Mg<sub>4</sub>Cu<sub>11</sub>Be (space group Pm-3m) was studied in ML-r2SCAN meta-GGA, where its crystal density equals 6.47 g/cm³. Sc<sub>2</sub>InP (space group R-3m) was studied in ML-r2SCAN meta-GGA, where its crystal density equals 4.48 g/cm³. Within ML-r2SCAN+rVV10, Ag<sub>3</sub>ScCl<sub>6</sub> (space group R-3) is found to have a crystal density of 4.19 g/cm³. Within ML-r2SCAN meta-GGA, LaAuGa<sub>2</sub>Ge (space group P4mm) is found to have a crystal density of 8.69 g/cm³. Ti<sub>10</sub>GaNi<sub>2</sub>Rh<sub>7</sub> (space group Cm) was studied in ML-r2SCAN meta-GGA, where its crystal density equals 7.93 g/cm³. Cu5F (space group Cmmm) was studied in ML-r2SCAN meta-GGA, where its crystal density equals 8.16 g/cm³. Within ML-r2SCAN+rVV10, AuSF (space group P3m1) is found to have a crystal density of 7.41 g/cm³. Within ML-r2SCAN meta-GGA, ZnCr<sub>5</sub>GaIr<sub>2</sub> (space group Cmmm) is found to have a crystal density of 10.5 g/cm³. Within ML-r2SCAN meta-GGA, Y9AlSi3S21 (space group R3) is found to have a crystal density of 3.65 g/cm³. Within ML-r2SCAN meta-GGA, LiSmSe2 (space group I41/amd) is found to have a crystal density of 5.42 g/cm³. Within ML-r2SCAN meta-GGA, Ir<sub>6</sub>ZnGa<sub>2</sub>Al<sub>3</sub> (space group Immm) is found to have a crystal density of 14.7 g/cm³. Cu<sub>18</sub>Sc<sub>17</sub>MoS<sub>36</sub> (space group P-3m1) was studied in ML-r2SCANh, where its crystal density equals 3.96 g/cm³. Ni3Pt2Al4 (space group C2/m) was studied in ML-r2SCAN meta-GGA, where its crystal density equals 9.8 g/cm³. Within ML-HSE06 hybrid DFT, NiSnS<sub>3</sub> (space group R-3) is found to have a crystal density of 4.69 g/cm³. EuHgGa<sub>2</sub>Si<sub>2</sub> (space group P-3m1) was studied in ML-r2SCAN+rVV10, where its crystal density equals 7.23 g/cm³. Within ML-GGA-PBEsol, MgTi<sub>4</sub>GeN<sub>4</sub> (space group P6<sub>3</sub>/mmc) is found to have a crystal density of 5.39 g/cm³. Os3Sb2Te4 (space group P21/c) was studied in ML-r2SCAN meta-GGA, where its crystal density equals 10.9 g/cm³. Within ML-r2SCAN meta-GGA, Y<sub>6</sub>Cu<sub>5</sub>Tl (space group Cmmm) is found to have a crystal density of 6.69 g/cm³. Within ML-r2SCAN meta-GGA, YbRu<sub>2</sub>Al<sub>10</sub> (space group Cmcm) is found to have a crystal density of 5.16 g/cm³. Pb<sub>2</sub>(AsF<sub>4</sub>)F<sub>3</sub> (space group R-3m) was studied in ML-r2SCAN+rVV10, where its crystal density equals 6.78 g/cm³. BaGe<sub>9</sub>PtRh (space group C2/c) was studied in ML-HSEsol, where its crystal density equals 7.40 g/cm³. Li<sub>12</sub>CrAg<sub>4</sub>Sb<sub>4</sub>TeO<sub>22</sub> (space group P-1) was studied in ML-r2SCAN meta-GGA, where its crystal density equals 5.35 g/cm³. Within ML-r2SCAN meta-GGA, Ge<sub>4</sub>AuAlN<sub>2</sub> (space group P-6m2) is found to have a crystal density of 6.92 g/cm³. InGeTe<sub>3</sub> (space group P-31m) was studied in ML-r2SCAN+rVV10, where its crystal density equals 5.92 g/cm³. GdSiSe<sub>3</sub> (space group R-3) was studied in ML-r2SCAN+rVV10, where its crystal density equals 5.25 g/cm³. Within ML-r2SCAN meta-GGA, Cs5RbScTe5 (space group P-1) is found to have a crystal density of 3.98 g/cm³. Within ML-r2SCAN meta-GGA, Mn2RuInN (space group P4/mmm) is found to have a crystal density of 8.47 g/cm³. Within ML-r2SCAN meta-GGA, LaZn2Sr2 (space group P-3m1) is found to have a crystal density of 4.35 g/cm³. Pd<sub>6</sub>CuSb<sub>2</sub> (space group C2/m) was studied in ML-r2SCAN meta-GGA, where its crystal density equals 11.0 g/cm³. Within ML-r2SCAN meta-GGA, Cu7BeAg (space group Cm) is found to have a crystal density of 8.82 g/cm³. Within ML-r2SCAN meta-GGA, Ba<sub>3</sub>Pd<sub>9</sub>SbSc<sub>2</sub> (space group P-3m1) is found to have a crystal density of 8.06 g/cm³. Sr<sub>3</sub>Cu<sub>4</sub>In<sub>4</sub> (space group I-43m) was studied in ML-GGA-PBEsol, where its crystal density equals 6.32 g/cm³.